Surrogate-model predictions

When Pd on Si's site next to Te on Si's site in diamond cubic Si in Fd-3m is calculated with ML-HSE06, the binding energy (positive if they attract) (between neutral defects) is 1.65 eV.
When a complex of Li occupying one Al site and F substituting for O at nearest-neighbour separation in α-Al2O3 in R-3c is calculated with ML-estimated HSE06, the pair binding energy at total charge +2 is 0.37 eV.
When substitutional C on the O sublattice paired with a Cr interstitial in ferroelectric orthorhombic HfO2 is calculated with ML-predicted HSE06, the binding energy (positive if they attract) (C_O(+4) + Cr_i(+2) → C_O–Cr_i(+6)) is -0.25 eV.
We ran estimated HSE06 on a vacant C site with substitutional K on the C site as its nearest neighbour in 4H-SiC and found that its binding energy (positive if they attract) (Fermi level at mid-gap) is 4.05 eV.
When an interstitial vanadium atom next to a barium substitutional on gallium in α-GaN is calculated with ML-predicted HSE06, the binding energy (positive if they attract) (Fermi level at mid-gap) is 1.69 eV.
We ran ML-HSE06 on a complex of a B atom occupying a Si site and Lu replacing a Si atom in α-quartz SiO2 in P3221 and found that its neutral-state association energy is 1.71 eV.
We ran estimated HSE06 on C on Zr's site next to Y on Zr's site in monoclinic ZrO2 and found that its binding energy of the pair in charge state +1 is 1.05 eV.
We ran ML-HSE06 on the Zn-on-Zr substitution paired with Li at a site normally held by Hf at nearest-neighbour distance in HfZrO4 in Pc (an ordered alloy) and found that its binding energy (positive if they attract) (Li_Hf(0) + Zn_Zr(-1) → Li_Hf–Zn_Zr(-1)) is 1.25 eV.
When a N_O substitution paired with interstitial F in zincite (ZnO) is calculated with ML-predicted HSE06, the fixed-charge binding energy (q = +1) is 1.99 eV.